Crystal, Space group, Case, Method, Remark, Result
tetragonal SrMgBi₂, I4/mmm, -, ML-r2SCAN+rVV10, -, shear modulus 24.6 GPa
NaCa2IrO6, Cmce, -, ML-r²SCAN, -, bulk modulus 90 GPa
orthorhombic BaRh₃As₆, Cmcm, -, ML-r²SCAN, -, formation energy -0.65 eV per atom
GaSb/AlP on InP(001), -, -, ML-HSE06 with spin–orbit coupling, this method failed a lab check, electron barrier from the first layer into the second -0.61 eV
orthorhombic Cu₂RuGe(010), Pmna, -, ML-r²SCAN, -, work function 4.66 eV
triclinic AgMg₂WBr₆, P1, -, ML-r²SCAN, without LO-TO splitting, highest zone-center phonon 289 cm⁻¹
monoclinic Ca₈CuIr₂₁Pt₉(110), C2, -, ML-r²SCAN, -, work function 3.93 eV
tetragonal Na₈P₂Po, I4₁md, V_Po, ML-r2SCAN with HSE06 band edges, further charges may be stable, transition level above valence band (+1/0) 1.06 eV